rubidium aluminium molybdate (space group P-3m1)
functional: ML-HSE06
predicted energy gap: 5.5 eV

BeZnSi2P4 (space group I-4), substitutional vanadium impurity at the Be site, in the growth that favours it most
functional: ML-r²SCAN with HSE06 band edges
remark: further charges may be stable
defect formation energy at mid-gap: 1.3 eV

cubic BAs(110)/orthorhombic ScAlO3(001) heterointerface
functional: ML-r²SCAN+rVV10 with HSE06 band edges
ΔEv (film relative to the substrate): 4.6 eV

intermetallic Hf3Ni4Bi4 (space group I-42m), substitutional Pb impurity at the Bi site
functional: ML-HSE06
remark: further charges may be stable
(0/1−) charge transition level above the VBM: 0.0 eV

orthorhombic Si2N2O(110)/tetragonal Ni2B(211)
functional: ML-r²SCAN+rVV10
remark: this method failed a lab check
work of separation per unit area: 2.4 J m⁻²

OsSr2LuO6 (space group P21/c)
functional: ML-r²SCAN
shear modulus G: 77 GPa

orthorhombic Ru5Si3(010)/monoclinic Li3TaO4(001)
functional: ML-r²SCAN+rVV10
remark: this method failed a lab check
work of separation per unit area: 1.3 J m⁻²

ScCr6Te2Se6 (space group P2/m)
functional: ML-r²SCAN+rVV10
formation energy: -0.8 eV atom⁻¹

amorphous SiO2/HfO2 with an oxide layer of 75% Ni and 25% Mg
functional: ML-r²SCAN
remark: a learned potential made the glass; this method failed a lab check; the HfO2 is largely crystalline
shift in threshold voltage: -0.42 V

RhH3 (rhodium hydride) (space group P-3m1)
functional: ML-optB88-vdW
formation energy: 0.0 eV atom⁻¹

LaSi2 deposited on H-terminated diamond(110)
functional: ML-r²SCAN
areal energy density of the interface: -0.1 J m⁻²

non-crystalline Si0.68Y0.21Al0.11O1.038N0.535
functional: ML-r²SCAN with HSE06's shift
remark: a learned potential made the glass; this method failed a lab check
predicted Eg (Tauc): 5.0 eV

Ag7PS6 (space group P213), N on S's site
functional: ML-r²SCAN with HSE06 band edges
remark: further charges may be stable
(0/1−) charge transition level above the VBM: 0.3 eV

Be solute in hcp Co at 750 K
functional: ML-r²SCAN
Gibbs free energy of grain boundary segregation: -0.3 eV

Co4PdIn5 (space group P21)
functional: ML-r²SCAN
predicted energy gap: 0.0 eV

K2ZrGe2O7 (space group C2/c), at 300 K
functional: ML-r²SCAN
κ_lat without phonon-isotope scattering: 2.0 W/(m K)